Machine-learning estimates, not calculations

{"compound": "Im-3m Ra(100) on a Cmcm HfGe2(010) substrate", "method": "ML-r²SCAN+rVV10", "ideal work of separation [J/m2]": 1.62}
{"compound": "P4/mbm Nb3Si2(110) on a F-43m AlP(110) substrate", "method": "ML-r²SCAN+rVV10", "remark": "this method failed a lab check: work of separation", "ideal work of separation [J/m2]": 2.68}
{"compound": "P-31m Ta2N(11-2-1) on a P6/mmm NbAu2(10-10) substrate", "method": "ML-r²SCAN+rVV10", "ideal work of separation [J/m2]": 4.75}
{"compound": "P-3m1 SrMg2As2(0001) on a R-3m RbPrSe2(0001) substrate", "method": "ML-r²SCAN+rVV10", "ideal work of separation [J/m2]": 0.38}
{"compound": "Cd(0001)–Hf-terminated HfB2(0001) interface", "method": "ML-r²SCAN+rVV10", "remark": "this method has passed no lab check, and failed one on pairs that react", "ideal work of separation [J/m2]": 3.1}
{"compound": "Ca(111)–LaB6(111) interface", "method": "ML-r²SCAN+rVV10", "remark": "this method has passed no lab check, and failed one on pairs that react", "ideal work of separation [J/m2]": 1.63}
{"compound": "Fm-3m LuS(100) on an Im-3m Ta(110) substrate", "method": "ML-r²SCAN+rVV10", "ideal work of separation [J/m2]": 2.49}
{"compound": "Fm-3m Ir(111) on P21/m MoTe2(001)", "method": "ML-r²SCAN+rVV10", "ideal work of separation [J/m2]": 1.6}
{"compound": "P3121 Se(10-10) on a R-3 CaPtF6(11-20) substrate", "method": "ML-r²SCAN+rVV10", "ideal work of separation [J/m2]": 0.41}
{"compound": "Pm-3m VTc(110) on P4/mmm Ba2Nb5O9(001)", "method": "ML-r²SCAN+rVV10", "ideal work of separation [J/m2]": 2.02}
{"compound": "P63/mmc Ta3AlC2(0001) on a Pnma CoB(001) substrate", "method": "ML-r²SCAN+rVV10", "ideal work of separation [J/m2]": 6.77}
{"compound": "R-3m LiPb(11-20) on a Cmcm ZrGe2(021) substrate", "method": "ML-r²SCAN+rVV10", "ideal work of separation [J/m2]": 1.15}
{"compound": "Pnma Ca2Sn(001) on a Pnma SnS(100) substrate", "method": "ML-r²SCAN+rVV10", "ideal work of separation [J/m2]": 0.84}
{"compound": "Pm-3m ScPt3(111) on an I4/mmm NbGa3(112) substrate", "method": "ML-r²SCAN+rVV10", "ideal work of separation [J/m2]": 3.77}
{"compound": "Ca(001)–LaScO3(100) interface", "method": "ML-r²SCAN+rVV10", "remark": "this method failed a lab check: a work of adhesion's change between two substrates", "ideal work of separation [J/m2]": 1.06}
{"compound": "I4/mcm Ir3Si(001) on a Fm-3m BaF2(111) substrate", "method": "ML-r²SCAN+rVV10", "remark": "this method failed a lab check: work of separation", "ideal work of separation [J/m2]": 0.66}
{"compound": "Ta(110)–MoO2(100) interface", "method": "ML-r²SCAN+rVV10", "remark": "this method has passed no lab check, and failed one on pairs that react", "ideal work of separation [J/m2]": 3.45}
{"compound": "P63/mmc Os(10-10) on a P4/mcc NbTe4(110) substrate", "method": "ML-r²SCAN+rVV10", "ideal work of separation [J/m2]": 1.93}
{"compound": "Fddd TiGe2(111) on a Cmcm BaZnOS(010) substrate", "method": "ML-r²SCAN+rVV10", "remark": "this method failed a lab check: work of separation", "ideal work of separation [J/m2]": 0.5}
{"compound": "R-3m Bi(01-12) on P21/c MoO2(010)", "method": "ML-r²SCAN+rVV10", "ideal work of separation [J/m2]": 0.47}
{"compound": "Ce(111) on SiC(110) (zinc blende structure)", "method": "ML-r²SCAN+rVV10", "remark": "this method failed its lab check", "ideal work of separation [J/m2]": 3.27}
{"compound": "P42/mnm V8N(100) on an I4/mcm CoSn2(101) substrate", "method": "ML-r²SCAN+rVV10", "ideal work of separation [J/m2]": 3.57}
{"compound": "Fm-3m Ir2P(100) on a Fd-3m Si(110) substrate", "method": "ML-r²SCAN+rVV10", "remark": "this method failed a lab check: work of separation", "ideal work of separation [J/m2]": 5.79}
{"compound": "Pm-3n Mo3Si(100) on a Fm-3m Co(100) substrate", "method": "ML-r²SCAN+rVV10", "ideal work of separation [J/m2]": 4.85}